Predictions of a model fitted to DFT for known or invented materials (not calculations).

Ba$_{2}$Sr$_{3}$Mn$_{5}$O$_{10}$ [P1, No. 1]; ML-HSE; estimated bandgap energy: 2.77 eV
film of Fd$\bar{3}$m Ge(100) on Pnma LaScO$_{3}$(100); ML-r2SCAN+rVV10 (remark: this method failed a lab check); work of separation W$_{sep}$: 1.28 J m-2